Surrogate-model predictions

## monoclinic HfO2, substitutional Mg on the Hf sublattice beside Ag replacing a Hf atom
ML-HSE06 results
association energy for Ag_Hf(-2) + Mg_Hf(-2) → Ag_Hf–Mg_Hf(-4): -0.32 eV